# Estimates from a network trained on simulations for real and hypothetical materials (not simulated directly)

We ran ML-r²SCAN+rVV10 on Ga4BPd2O2F15 [R-3] and found that its m_h is 24.2 mₑ.
We ran ML-r²SCAN+U+rVV10 on Ca3MnBr8 [R-3m] and found that its m_h is 2.06 mₑ.
We ran ML-r2SCAN on AlVO2F4 [P6_3/mmc] and found that its m_h is 5.4 mₑ.
We ran ML-r2SCAN on SrCaW2O8 [I-4m2] and found that its m_h is 4.4 mₑ.